In place of calculations or measurements, all entries below give a machine-learned model's estimate of what the named method would yield. Some random noise has been added.

Method: surrogate DFT-r2SCAN; property: relaxed work of separation (impurity left on the energetically preferred surface); structure: NbSi₂ (11-21) coated with Au (111), with H at 9.5 atoms per nm² at the boundary (remark: not checked against measurements); value: 1.0 J/m².
The surrogate DFT-r2SCAN data give the interfacial work of separation (both surfaces relaxed, impurity retained by the one that binds it more strongly) for the Pb (001)/Mo₂C (111) interface after the addition of B at a coverage of 1/2 ML (remark: not checked against measurements) as about 1.4 J/m².
The value we adopt for the surrogate DFT-r2SCAN relaxed work of separation (impurity left on the energetically preferred surface) of Nb (110) bonded to LiF (110) with an amount of N equivalent to 3/4 ML in between (remark: not checked against measurements) is about 1.2 J/m².
For Pd (001)/polar orthorhombic hafnia-type HfO₂ (210) with 1.3e15 C atoms per square centimetre between film and substrate (remark: this method failed a lab check: a work of adhesion's change between two substrates), the surrogate r²SCAN+rVV10 relaxed interfacial work of separation is 1.3 J/m².
The interfacial work of separation (both surfaces relaxed, impurity retained by the one that binds it more strongly) for Ag (001) on ZnO (10-10) with 3.0 atoms of Cl per square nanometre where the two meet (remark: this method failed a lab check: a work of adhesion's change between two substrates), according to surrogate r²SCAN+rVV10, is about 0.9 J/m².
Turning to Y₂O₃ (110) covered first with 7.6 N atoms per square nanometre and then with Cr (110) (remark: not checked against measurements), the surrogate DFT-r2SCAN relaxed separation energy per unit area amounts to 1.07 J/m².
Density functional theory with surrogate DFT-r2SCAN puts the relaxed work of separation for Sn (100) on Co-terminated CoSi (111) with Ti at an areal density of 8.3 nm^-2 trapped beneath the film (remark: not checked against measurements) at 2.4 J/m².
As for an interface holding O at 0.44 monolayer coverage between NiAl (110) and NiSi (111) (remark: this method has passed no lab check, and failed one on pairs that react), the relaxed work of separation with surrogate r²SCAN+rVV10 comes out at 1.7 J/m².
Turning to Ir (001) on Na₂O (111) with 3.8 N atoms per square nanometre between them (remark: not checked against measurements), the surrogate DFT-r2SCAN work of separation (relaxed, with the impurity staying on whichever surface gives the lower energy) amounts to 0.50 J/m².
Within the surrogate DFT-r2SCAN approximation, the work of separation (relaxed, with the impurity staying on whichever surface gives the lower energy) for Ba (110) on N-terminated Ti₃AlN (001) with an amount of H equivalent to 1.12 ML where the two meet (remark: not checked against measurements) takes the value 1.14 J/m².
For an overlayer of Ag (001) on corundum-type In₂O₃ (0001) with 3.2e14 Cl atoms per square centimetre at the buried interface (remark: not checked against measurements), surrogate DFT-r2SCAN gives the film-substrate work of separation (including relaxation, with the impurity remaining on the surface where it is more stable) as 0.2 J/m².
In the case of the NiAl (110)-on-Sc-terminated ScB₂ (11-21) interface carrying Ti impurities at 8.4e14 cm⁻² (remark: not checked against measurements), the separation energy per unit area (after relaxation, impurity kept on the side that minimizes the energy) from surrogate DFT-r2SCAN is 3.3 J/m².
For a system consisting of the La (111)-on-TaC (110) interface carrying 5.9 atoms/nm² of Si (remark: not checked against measurements), the surrogate DFT-r2SCAN work of adhesion (energy per area to part the interface into relaxed surfaces, leaving the impurity where the energy is lower) is 3.2 J/m².
